Estimated by a model fitted to DFT

## alpha-quartz SiO2, K_i-F_i
ML-estimated hybrid DFT (HSE06) results
remark: shallow levels aren't counted
(+1/0) CTL above the VBM: 0.93 eV

## beta-Ga2O3 [C2/m], Ga_i-Mn_Ga
ML-hybrid DFT (HSE06) results
remark: shallow levels aren't counted
(+3/+2) CTL above the VBM: 1.23 eV

## m-HfO2, I_O-F_O
estimated hybrid DFT (HSE06) results
remark: shallow levels aren't counted
(+6/+4) CTL above the VBM: 0.25 eV

## zincblende GaAs, Mo_Ga-Cu_Ga
estimated hybrid DFT (HSE06) results
remark: shallow levels aren't counted
(0/−1) CTL above the VBM: 0.65 eV

## MgO [Fm-3m], Hf on Mg's site next to a vacancy of O
ML-estimated hybrid DFT (HSE06) results
remark: shallow levels aren't counted
(+1/0) CTL above the VBM: 5.51 eV

## zincblende Si0.5Ge0.5, V_Si-S_Si, chemically ordered alloy
ML-estimated hybrid DFT (HSE06) results
remark: shallow levels aren't counted
(+1/0) CTL above the VBM: 0.22 eV

## wurtzite AlN [P63mc], Ni_i-Fe_Al
surrogate hybrid DFT (HSE06) results
remark: shallow levels aren't counted
(0/−1) CTL above the VBM: 3.43 eV

## baddeleyite (ZrO2), Ni_Zr-Hf_Zr
ML-predicted hybrid DFT (HSE06) results
remark: shallow levels aren't counted
(+1/0) CTL above the VBM: 0.61 eV

## zircon (ZrSiO4), Zr_Si-Ta_Si
ML-hybrid DFT (HSE06) results
remark: shallow levels aren't counted
(0/−1) CTL above the VBM: 5.39 eV

## ordered Hf0.5Zr0.5O2 [Pc], Ta_Zr-In_Zr, chemically ordered alloy
ML-estimated hybrid DFT (HSE06) results
remark: shallow levels aren't counted
(−4/−5) CTL above the VBM: 5.57 eV

## diamond cubic Si [Fd-3m], B_Si-Ag_Si
surrogate hybrid DFT (HSE06) results
remark: shallow levels aren't counted
(0/−1) CTL above the VBM: 0.54 eV

## 3C-SiC [F-43m], Cr_i-P_Si
ML-hybrid DFT (HSE06) results
remark: shallow levels aren't counted
(+2/+1) CTL above the VBM: 1.46 eV